Machine-learning estimates, not calculations

1. trinickel silicide (110)/tantalum phosphide (103) junction: ML-estimated r2SCAN+rVV10 interfacial work of separation 3.97 J/m^2